README: all listed values are machine-learned estimates of what the stated method would give and should not be cited as calculations or measurements. Some random noise has been added.

Modelling a pair of adjacent defects in germanium comprising the Cr_i defect and Ni at an interstitial site with surrogate HSE06, one finds that the binding energy (energy released when two neutral defects form a neutral pair) is about 1.00 eV.
Next is a vacancy decorated with two Mg on adjacent substitutional sites in Ge after capturing interstitial Al (remark: all defects neutral), where surrogate HSE06 puts the interstitial-to-cluster binding energy at 2.9 eV.
With surrogate HSE06, the pairing energy (isolated neutral defects minus neutral pair, positive if bound) for Sb on the O sublattice directly beside the Te-on-O substitution in InGaZnO4 (P2/m) is about 0.2 eV.
The binding energy (energy released when two neutral defects form a neutral pair) obtained with surrogate HSE06 for orthorhombic Si2N2O with Bi occupying one O site sitting right next to the W_i defect is about 4.01 eV.
Surrogate HSE06 predicts the incremental binding energy (separate cluster and interstitial minus the combined complex, all neutral) for one Hf atom in an interstitial position held at a cluster of one Sn substituted next to a vacancy in germanium to be about 2.6 eV.
Surrogate HSE06 | the first-neighbour pair formed by F substituting for Se and Ag at an interstitial site in zinc-blende ZnSe | binding energy (drop in energy from two distant neutral defects to one neutral pair) | about 0.80 eV
Using surrogate HSE06, we find that the pairwise binding energy for the As-on-C substitution and Mn at an interstitial site on neighbouring sites in C (Fd-3m) (remark: all defects neutral) is 1.2 eV.
Our surrogate r2SCAN estimate of the relaxed work of separation (cost per unit area of detaching the film, with the impurity on the more favourable face) for the TiN(001)/Al-ended 211 MAX-type V2AlC(0001) junction incorporating B at an areal density of 7.0 nm^-2 (remark: not checked against measurements) is about 1.58 J/m².
Estimated relaxed separation work for the Cu(001)-on-corundum-type Al2O3(11-20) interface carrying 7.0 atoms of Si per square nanometre (remark: not checked against measurements) (surrogate r2SCAN): 0.9 J/m2.
For the In_Ge substitutional defect adjacent to vanadium substituting for Si in SiGe, ordered as zinc blende (the real alloy is random), the pair dissociation energy (energy needed to split the neutral pair into isolated neutral defects) expected from surrogate HSE06 is 1.2 eV.
Surrogate HSE06 neutral complex binding energy for the Ta-on-Si substitution directly beside the Ru_Si substitutional defect in 4H-SiC: 2.5 eV.
For an interface between Yb and Si(001) containing an extra O atom between lattice sites (remark: an idealized interface), the surrogate r2SCAN segregation energy per atom (most stable interface position minus a position inside the semiconductor) is -1.56 eV.
